Estimates for ideal, clean interfaces

Compound & Functional & Remark & Separation work [J/m^2] \\
\hline
rhombohedral RbNdS₂(0001) on top of tetragonal KInTe₂(100) & estimated r²SCAN+rVV10 & - & 0.29 \\
cubic TiIr₃(100) on top of rhombohedral Ni₃S₂(01-12) & estimated r²SCAN+rVV10 & - & 3.83 \\
body-centered cubic Ta(110) on top of cubic Nb₃Ge(100) & estimated r²SCAN+rVV10 & - & 4.29 \\
Pm-3m ZrIr3(111) on Pm-3m LaPb3(110) & estimated r²SCAN+rVV10 & - & 2.75 \\
R-3m Bi(0001) on Pnnm FeAs2(010) & estimated r²SCAN+rVV10 & this method failed a lab check: work of separation & 0.48 \\
trigonal Zr₅Te₆(11-20) on top of cubic ZnSe(110) & estimated r²SCAN+rVV10 & this method failed a lab check: work of separation & 0.74 \\
cubic ZrMo₂(100) on top of face-centered cubic Pb(100) & estimated r²SCAN+rVV10 & - & 2.62 \\
orthorhombic V₃B₄(001) on top of bct In(001) & estimated r²SCAN+rVV10 & - & 3.1 \\
marcasite-type NiSb₂(101) on top of defect chalcopyrite ZnIn₂Te₄(100) & estimated r²SCAN+rVV10 & this method failed a lab check: work of separation & 0.6 \\
D0a Cu₃Al(100) on top of B3 BeTe(110) & estimated r²SCAN+rVV10 & this method failed a lab check: work of separation & 0.86 \\
rhombohedral Bi₄Se₃(0001) on top of trigonal Sc₂C(0001) & estimated r²SCAN+rVV10 & - & 2.69 \\
R-3m B6O(01-12) on Pm-3m Sr3BiN(100) & estimated r²SCAN+rVV10 & - & 2.01 \\
hexagonal LaGa₂(0001) on top of cubic LaZn(100) & estimated r²SCAN+rVV10 & - & 2.76 \\
orthorhombic ScSi(010) on top of monoclinic Nb₂Se(100) & estimated r²SCAN+rVV10 & - & 1.84 \\
cubic HoTl(110) on top of chalcopyrite AgAlTe₂(110) & estimated r²SCAN+rVV10 & this method failed a lab check: work of separation & 1.22 \\
cubic LaPb₃(100) on top of cubic FeSi(100) & estimated r²SCAN+rVV10 & this method failed a lab check: work of separation & 2.3 \\